According to ML-r2SCAN+rVV10 with HSE06 band edges, Sn on In's site in AgIn2PSe2 (I-4m2) (in the growth that favours it most) (remark: further charges may be stable) has a formation energy (E_F = E_g/2) of 0.33 eV.
According to ML-r2SCAN+rVV10, a dilute Sr impurity in rhombohedral Sb (R-3m) has an enthalpy of solution from the pure element of -1.16 eV.
At the ML-r2SCAN meta-GGA level, the B_In + In_B antisite pair in triclinic Tl2InAg6B3S12 (P-1) (charge: 0) shows a formation energy of a pair of neighbouring anti-site defects of 1.02 eV.
According to ML-r2SCAN+rVV10 with HSE06 band edges, CuPd(110) on CaF2(110) (fluorite structure) has a Schottky barrier height for electrons of 4.78 eV.
According to ML-r2SCAN meta-GGA, tetragonal Ag2ZnTiTe4 (silver zinc titanium telluride) (I-42m) (300 K) has a monoisotopic lattice thermal conductivity of 1.00 W/(m·K).
At the ML-HSE06+SOC level, the interface of In0.375Al0.0625Ga0.5625As0.125Sb0.875 with InP, coherently strained to (001)-oriented GaSb (remark: this method failed a lab check) shows a band offset CBM(InP) − CBM(In0.375Al0.0625Ga0.5625As0.125Sb0.875) of -0.26 eV.
At the ML-r2SCAN meta-GGA level, monoclinic YLu3Te6 (yttrium lutetium telluride) (C2/m) (temperature: 300) shows an isotopically pure average lattice thermal conductivity at 300 K (r2SCAN, BTE) of 2.77 W/(m·K).
At the ML-HSE06 hybrid DFT level, gallium-germanium-antimony-tellurium-selenium glass (9 at.% Ga, 8 at.% Ge, 7 at.% Sb, 41 at.% Te and 35 at.% Se) (remark: a learned potential made the glass) shows an estimated bandgap energy with band tails omitted of 1.51 eV.